Estimates from a network trained on simulations for known or invented materials

crystal & symmetry & functional & ωp [eV] \\
\hline
FeLa9Sb2 (iron lanthanum antimonide) & P4/mmm, no. 123 & ML-DFT-r2SCAN & 2.53 \\